We used a machine-learned model to estimate what the named method would give for every value below; these are not calculations or measurements. Some random noise has been added.

For a system consisting of the lithium interstitial trapped by a single AlV defect in diamond-cubic Ge (Fd-3m) (remark: all defects neutral), the surrogate DFT-HSE06 incremental interstitial binding energy is 1.1 eV.
Our surrogate DFT-HSE06 estimate of the binding energy (positive if they attract) (between neutral defects) for the Ag-Cd pair (Ag_{Ge}–Cd_{Ge}) in diamond-cubic Ge is 0.90 eV.
The binding energy (positive if they attract) (between neutral defects) that surrogate DFT-HSE06 assigns to S on Ge's site next to interstitial W in zinc-blende SiGe (F-43m, an ordered alloy) is 0.8 eV.
Note on Ag on Ge's site next to Au on Si's site in zinc-blende SiGe (F-43m, an ordered alloy): complex binding energy (neutral defects, energy released on pairing) with surrogate DFT-HSE06 is about 1.02 eV.
The short answer is that the surrogate DFT-HSE06 association energy (neutral defects, positive if bound) for the Li–P complex (Li$_{i}$–P$_{Ge}$) in zincblende Si$_{0.5}$Ge$_{0.5}$ (an ordered alloy) is 0.2 eV.
With exchange and correlation described by surrogate DFT-HSE06, the neutral-interstitial binding energy for the lithium interstitial added to a complex of one vacancy and two Sb on adjoining lattice sites in diamond cubic Si (Fd-3m, No. 227) is 1.7 eV.
Estimated E_bind (positive = bound) for neutral defects for the hafnium-beryllium pair (Hf_Si–Be_Ge) in zincblende SiGe (alloy in an ordered configuration) (surrogate DFT-HSE06): 1.2 eV.
Surrogate DFT-HSE06 | a substitutional antimony atom complexed with a substitutional cobalt atom in diamond cubic Si | binding energy of the complex for neutral pair from neutral constituents (energy cost of separating the pair) | 1.50 eV
System: a single tantalum interstitial attached to a vacancy decorated with one Ge on adjacent substitutional sites in diamond cubic Si (Fd-3m); functional: surrogate DFT-HSE06; neutral-interstitial binding energy: 3.12 eV.
In the surrogate DFT-HSE06 description of the defect in diamond-cubic Ge (Fd-3m) made by adding a single lithium interstitial to a vacant site bordered by one Ga in substitutional positions, the interstitial trapping energy (energy before capture minus energy after, neutral charge states throughout) is 1.76 eV.
Note on the complex formed when the Pt_i defect joins a dopant-vacancy complex of composition C2V in diamond cubic Si: attachment energy (one extra neutral interstitial joining a neutral cluster, positive if bound) with surrogate DFT-HSE06 is about 4.0 eV.
The binding energy E_b for neutral pair from neutral constituents (positive means attraction) for a complex of a P dopant on a Ge site and interstitial vanadium in zinc blende SiGe (ordered alloy), according to surrogate DFT-HSE06, is 0.7 eV.
This section concerns one iron atom in an interstitial position bound to a vacancy whose nearest neighbours include one Al in α-Ge, whose capture energy (drop in energy on adding one neutral interstitial to the neutral cluster) in surrogate DFT-HSE06 is 2.86 eV.
Within the surrogate DFT-HSE06 approximation, the stepwise interstitial binding energy for a vacancy with three Be on neighbouring lattice sites in diamond-cubic germanium (Fd-3m) after capturing one gold atom in an interstitial position (remark: all defects neutral) takes the value about 4.72 eV.
Surrogate DFT-HSE06 interstitial trapping energy (energy before capture minus energy after, neutral charge states throughout) for the vacancy-dopant cluster ZnV in Si after capturing an interstitial oxygen atom: about 2.8 eV.
For the Zn_{i}-Au_{Si} complex in Si, the pairing energy for neutral defects (> 0 is attractive) expected from surrogate DFT-HSE06 is 1.9 eV.
